Machine-learned estimates follow: all values approximate what the named method would give, and none is a calculation or measurement. Some random noise has been added.

[estimated r2SCAN+rVV10] The relaxed work of adhesion for bismuth (0001) in contact with rutile-structured silica (110) across an interface containing a sheet density of 1.3e15 Si atoms per cm² (remark: this method failed a lab check: a work of adhesion's change between two substrates) is about 0.75 J/m².
Estimated r2SCAN+rVV10 | the strontium (111)/ditungsten boride (101) interface with 11.5 atoms of Cl per square nanometre (remark: this method has passed no lab check, and failed one on pairs that react) | relaxed film-substrate work of separation | about 1.3 J/m²
Going by estimated r²SCAN, the relaxed interfacial work of separation for a layer of gold (111) on a substrate of dinickel silicide (210) with a sheet density of 1.4e15 Ti atoms per cm² sandwiched between them (remark: not checked against measurements) should be 3.76 J/m².
Estimated r2SCAN+rVV10 | barium (110) on Zr-terminated zirconium diboride (0001) with an amount of F equivalent to 1.83 ML between them (remark: this method has passed no lab check, and failed one on pairs that react) | relaxed separation energy per unit area | 1.3 J/m²
The estimated r2SCAN+rVV10 result for the impurity-modified work of separation of titanium nitride (001) on disilicon dinitride oxide (110) with Al at a dose of 1.1e15 cm^-2 trapped beneath the film (remark: this method failed its lab check) is about 1.8 J/m².
Estimated r2SCAN+rVV10 relaxed separation energy per unit area for cobalt aluminide (110) on rutile-structured titanium dioxide (101) with Mg impurities at 6.0e14 cm⁻² where the two meet (remark: this method failed a lab check: a work of adhesion's change between two substrates): about 2.1 J/m².
Method: estimated r2SCAN+rVV10; property: relaxed work of separation (cost per unit area of detaching the film, with the impurity on the more favourable face); structure: the silver (001)/Al-terminated Ti$_{2}$AlC (0001) junction incorporating 10.3 atoms of Cl per square nanometre (remark: this method has passed no lab check, and failed one on pairs that react); value: 0.6 J/m².
Next is the platinum (111)/Ga-terminated Ti$_{2}$GaC (0001) junction incorporating 1.4e15 atoms/cm² of C (remark: this method has passed no lab check, and failed one on pairs that react), where estimated r2SCAN+rVV10 puts the relaxed separation energy per unit area at 1.35 J/m².
We report the estimated r²SCAN work of separation after relaxation for the nickel (111)/polar orthorhombic hafnia-structured zirconia (100) boundary decorated with S at 1/2 monolayer coverage (remark: not checked against measurements) as 0.2 J/m².
Our estimated r²SCAN estimate of the work of separation (relaxed, with the impurity staying on whichever surface gives the lower energy) for bixbyite-structured indium oxide (110) covered first with an amount of F equivalent to 0.58 ML and then with nickel (001) (remark: not checked against measurements) is 0.7 J/m².
This section concerns an interface holding 9.6e14 B atoms per square centimetre between antimony (0001) and Zr-terminated zirconium diboride (0001) (remark: this method has passed no lab check, and failed one on pairs that react), whose relaxed interfacial work of separation in estimated r2SCAN+rVV10 is about 1.7 J/m².
With exchange and correlation described by estimated r²SCAN, the interfacial work of separation for rock salt-structured tantalum nitride (001) covered first with 2/3 ML of S and then with CuZn (110) (remark: not checked against measurements) is about 0.56 J/m².
Here the relaxed work of adhesion for the niobium (110)-on-polar orthorhombic hafnia-structured hafnium oxide (210) interface carrying 3.5 atoms of Cr per square nanometre (remark: this method failed a lab check: a work of adhesion's change between two substrates) is given by estimated r2SCAN+rVV10 as about 2.1 J/m².
The predicted relaxed film-substrate work of separation for an overlayer of aluminum (111) on vanadium monoboride (101) with an amount of C equivalent to 0.70 ML at the buried interface (remark: this method has passed no lab check, and failed one on pairs that react), using estimated r2SCAN+rVV10, is 3.1 J/m².
Density functional theory with estimated r²SCAN puts the relaxed work of separation (cost per unit area of detaching the film, with the impurity on the more favourable face) for a film of platinum (001) on C54-structured titanium disilicide (001) with 1.0e15 N atoms per square centimetre at the interface (remark: not checked against measurements) at 2.0 J/m².
